A fitted model's guesses for known or invented materials

Ca₂TiMnSi₂O₁₀ (No. 2), Cr replacing Mn (CrMn), in the growth that favours it most
functional: ML-r2SCAN with HSE06 band edges
remark: further charges may be stable
formation energy at the VBM for charge state +2: -1.0 eV

PtAs₂ (No. 205), vacancy on the As sublattice (VAs), in the growth that favours it most
functional: ML-r2SCAN with HSE06 band edges
remark: further charges may be stable
formation energy at the VBM for charge state +2: 2.6 eV

Cd2TeS (P-4m2), interstitial S, in the growth that favours it most
functional: ML-r2SCAN+rVV10 with HSE06 band edges
remark: further charges may be stable
formation energy at the VBM for charge state +2: 1.5 eV

MgBeS2 (Pna21), interstitial S, in the growth that favours it most
functional: ML-r2SCAN with HSE06 band edges
remark: further charges may be stable
formation energy at the VBM for charge state +2: 0.4 eV